Surrogate-model predictions for possibly hypothetical materials (not simulated directly).

With ML-r2SCAN+rVV10 with HSE06 band edges, we obtain for monolayer WSSe (Se side down) on Au(110) (remark: this method failed a lab check) an electron barrier height of 0.90 eV.

With ML-r2SCAN+rVV10 with HSE06 band edges, we obtain for single-layer phosphorene supported on Nb(110) (remark: this method failed a lab check) an electron barrier height of 0.60 eV.

With ML-r2SCAN+rVV10 with HSE06 band edges, we obtain for single-layer antimonene supported on Ag(111) (remark: this method failed a lab check) an electron barrier height of 0.59 eV.

With ML-r2SCAN+rVV10 with HSE06 band edges, we obtain for monolayer WSi2N4 on Ti3C2Cl2 (remark: this method failed a lab check) an electron barrier height of 1.90 eV.

With ML-r2SCAN+rVV10 with HSE06 band edges, we obtain for monolayer MoSe2 on Zr(10-10) (remark: this method failed a lab check) an electron barrier height of 0.84 eV.

With ML-r2SCAN+rVV10 with HSE06 band edges, we obtain for monolayer TiS3 on Re(0001) (remark: this method failed a lab check) an electron barrier height of 0.02 eV.

With ML-r2SCAN+rVV10 with HSE06 band edges, we obtain for monolayer PdSe2 on Cu(111) (remark: this method failed a lab check) an electron barrier height of 0.91 eV.

With ML-r2SCAN+rVV10 with HSE06 band edges, we obtain for monolayer GeS on In(001) (remark: this method failed a lab check) an electron barrier height of 0.85 eV.

Calculations on single-layer ZrNCl supported on VN(100) with ML-r2SCAN+rVV10 with HSE06 band edges (remark: this method failed a lab check) yield an electron barrier height of 0.09 eV.

With ML-r2SCAN+rVV10 with HSE06 band edges, we obtain for single-layer WSSe (S side down) supported on VN(100) (remark: this method failed a lab check) an electron barrier height of 0.24 eV.

Calculations on single-layer PbI2 supported on Au(111) with ML-r2SCAN+rVV10 with HSE06 band edges (remark: this method failed a lab check) yield an electron barrier height of 0.28 eV.

With ML-r2SCAN+rVV10 with HSE06 band edges, we obtain for single-layer ZrSe2 supported on TiN(110) (remark: this method failed a lab check) an electron barrier height of 0.21 eV.

With ML-r2SCAN+rVV10 with HSE06 band edges, we obtain for single-layer GaS supported on Td-WTe2 (remark: this method failed a lab check) an electron barrier height of 1.09 eV.

Calculations on single-layer GaTe supported on VTe2 with ML-r2SCAN+rVV10 with HSE06 band edges (remark: this method failed a lab check) yield an electron barrier height of 1.21 eV.

With ML-r2SCAN+rVV10 with HSE06 band edges, we obtain for single-layer PtSe2 supported on Au(110) (remark: this method failed a lab check) an electron barrier height of 0.79 eV.

Calculations on single-layer HfSe2 supported on Cu(111) with ML-r2SCAN+rVV10 with HSE06 band edges (remark: this method failed a lab check) yield an electron barrier height of 0.17 eV.

With ML-r2SCAN+rVV10 with HSE06 band edges, we obtain for monolayer PtTe2 on Co(10-10) (remark: this method failed a lab check) an electron barrier height of 0.95 eV.

With ML-r2SCAN+rVV10 with HSE06 band edges, we obtain for single-layer ZrSe2 supported on TaSe2 (remark: this method failed a lab check) an electron barrier height of 0.64 eV.

With ML-r2SCAN+rVV10 with HSE06 band edges, we obtain for single-layer MoSe2 supported on Td-WTe2 (remark: this method failed a lab check) an electron barrier height of 0.84 eV.

With ML-r2SCAN+rVV10 with HSE06 band edges, we obtain for single-layer ZrS3 supported on Zn(10-10) (remark: this method failed a lab check) an electron barrier height of 0.10 eV.

With ML-r2SCAN+rVV10 with HSE06 band edges, we obtain for single-layer Bi2Te3 supported on Os(10-10) (remark: this method failed a lab check) an electron barrier height of -0.48 eV.

With ML-r2SCAN+rVV10 with HSE06 band edges, we obtain for single-layer MoTe2 supported on PdTe2 (remark: this method failed a lab check) an electron barrier height of 0.84 eV.

Calculations on monolayer PtTe2 on PdBi2 with ML-r2SCAN+rVV10 with HSE06 band edges (remark: this method failed a lab check) yield an electron barrier height of 0.54 eV.

With ML-r2SCAN+rVV10 with HSE06 band edges, we obtain for single-layer ZrSe3 supported on Sn(101) (remark: this method failed a lab check) an electron barrier height of 0.37 eV.

With ML-r2SCAN+rVV10 with HSE06 band edges, we obtain for single-layer MoTe2 supported on NiAl(110) (remark: this method failed a lab check) an electron barrier height of 0.54 eV.

Calculations on monolayer PtSe2 on RuAl(110) with ML-r2SCAN+rVV10 with HSE06 band edges (remark: this method failed a lab check) yield an electron barrier height of 1.11 eV.

With ML-r2SCAN+rVV10 with HSE06 band edges, we obtain for single-layer h-BN supported on Pt(110) (remark: this method failed a lab check) an electron barrier height of 2.89 eV.

Calculations on single-layer InSe supported on ZrC(100) with ML-r2SCAN+rVV10 with HSE06 band edges (remark: this method failed a lab check) yield an electron barrier height of 0.10 eV.

With ML-r2SCAN+rVV10 with HSE06 band edges, we obtain for single-layer WSSe (S side down) supported on Ru(10-11) (remark: this method failed a lab check) an electron barrier height of 0.74 eV.

With ML-r2SCAN+rVV10 with HSE06 band edges, we obtain for single-layer GaTe supported on NiSi2(111) (remark: this method failed a lab check) an electron barrier height of 0.91 eV.

With ML-r2SCAN+rVV10 with HSE06 band edges, we obtain for single-layer GaSe supported on ZrSiSe (remark: this method failed a lab check) an electron barrier height of 1.60 eV.

With ML-r2SCAN+rVV10 with HSE06 band edges, we obtain for monolayer SnS2 on Nb(110) (remark: this method failed a lab check) an electron barrier height of 1.06 eV.